Estimates, from a fitted model

Thanks — so CaH9IO5 has an ML-estimated mean atomic volume of 11.45 Å^3, right?
Thanks — so B5H6Si2F2 has an ML-estimated mean atomic volume of 12.09 Å^3, right?
Thanks — so rhombohedral AgPd2(PO4)3 [R-3c] has an ML-estimated mean atomic volume of 12.28 Å^3, right?
Thanks — so Ho12GePt7 has an ML-estimated mean atomic volume of 23.4 Å^3, right?
Thanks — so Li10H6Cl3NO2S has an ML-estimated mean atomic volume of 12.21 Å^3, right?
Thanks — so KSmH2Si2SO9 has an ML-estimated mean atomic volume of 12.18 Å^3, right?